Within ML-DFT (r2SCAN), K$_{2}$SrSi$_{2}$O$_{6}$ in C2/m (calculated at 300 K) is found to have a κ$_{L}$ (isotopically pure) of 1.73 W/(m K).

NaErP2S2O4 in P-31c (temperature: 300) was studied in ML-r2SCAN+rVV10, where its isotope-pure κ$_{ph}$ at T = 300 K, averaged over directions (BTE, r2SCAN) equals 2.29 W/(m K).